Estimated by a model fitted to DFT

## Ti₃AlC₂(0001)/Ba₃SnO(110)
ML-predicted r2SCAN+rVV10 results
work of separation: 1.47 J/m²